Estimated by a model fitted to DFT

- P6/mmm ZrB2(11-20) on R-3c PrAlO3(01-12): estimated r²SCAN+rVV10 (remark: this method failed a lab check: work of separation) work of separation per unit area 2.13 J m⁻²
- hexagonal Ru(0001)/cubic SmRh(100): estimated r²SCAN+rVV10 work of separation per unit area 4.33 J m⁻²
- Fm-3m YP(100) on P63/mmc Lu(10-10): estimated r²SCAN+rVV10 work of separation per unit area 1.83 J m⁻²
- orthorhombic NiB(010)/cubic HfPdSn(100): estimated r²SCAN+rVV10 (remark: this method failed a lab check: work of separation) work of separation per unit area 2.55 J m⁻²
- orthorhombic NiSb2(101)/trigonal TiSe2(0001): estimated r²SCAN+rVV10 work of separation per unit area 0.43 J m⁻²
- cubic Nb3Sn(100)/monoclinic NdSe2(100): estimated r²SCAN+rVV10 (remark: this method failed a lab check: work of separation) work of separation per unit area 1.92 J m⁻²
- tetragonal Cu2CdGeSe4(001)/tetragonal MgGeP2(001): estimated r²SCAN+rVV10 work of separation per unit area 0.85 J m⁻²
- orthorhombic SrNbO3(100)/trigonal Sm2O2Se(01-11): estimated r²SCAN+rVV10 (remark: this method failed a lab check: work of separation) work of separation per unit area 1.86 J m⁻²
- tetragonal Ta2Si(211)/hexagonal Ti2GaC(0001): estimated r²SCAN+rVV10 work of separation per unit area 4.52 J m⁻²
- orthorhombic Sr3Sn2O7(100)/orthorhombic SiSe2(010): estimated r²SCAN+rVV10 work of separation per unit area 0.28 J m⁻²
- tetragonal AgAlSe2(101)/cubic TmNiSb(100): estimated r²SCAN+rVV10 work of separation per unit area 1.41 J m⁻²
- Pnma IrGe(001) on Fm-3m PbS(111): estimated r²SCAN+rVV10 (remark: this method failed a lab check: work of separation) work of separation per unit area 0.86 J m⁻²
- Fm-3m HoS(100) on P63/mcm Ti5Si3(10-10): estimated r²SCAN+rVV10 work of separation per unit area 2.31 J m⁻²
- P4/nmm ZrSiS(001) on C2/m NbAs2(20-1): estimated r²SCAN+rVV10 work of separation per unit area 0.7 J m⁻²
- orthorhombic SiSe2(100)/orthorhombic SrZnO2(001): estimated r²SCAN+rVV10 work of separation per unit area 0.26 J m⁻²
- P21/c MoO2(100) on Pbcm PbO(100): estimated r²SCAN+rVV10 (remark: this method failed a lab check: work of separation) work of separation per unit area 0.45 J m⁻²